tetragonal ZnIn2SnP4 (I-42m) by ML-HSE => estimated bandgap 1.51 eV
GaAsO3 (Cm) by ML-HSE => estimated bandgap 4.39 eV